Estimates for ideal, clean interfaces

Formula  Theory  Work of separation [J/m²]
Pm-3n Mo3Ga(111) on Pnma MoGe2(001)  surrogate r2SCAN+rVV10  4.31